# Surrogate-model predictions for possibly hypothetical materials

We ran ML-r2SCAN with HSE06 band edges on GaN(0001̄) covered by HfNi₂Si₂ (remark: this method failed a lab check) and found that its n-type barrier height is 0.2 eV.

We ran ML-r2SCAN+rVV10 on amorphous Ti60Hf31Zr9 oxide (remark: a learned potential made the glass) and found that its Young's modulus is 133 GPa.